Estimates, from a fitted model

# ML-estimated elastic constant C44 [gigapascals]
YGa$_{1.9}$Al$_{0.1}$: 58
Ru$_{3}$Ga: 110
Ni2P0.3Si0.7: 100
Fe$_{0.64}$Ni$_{0.36}$: 100
RbBi3F10: 25
GdN$_{0.98}$Pt$_{0.02}$: 90
Cu$_{2}$ZnMn: 90
Mo2N3: 160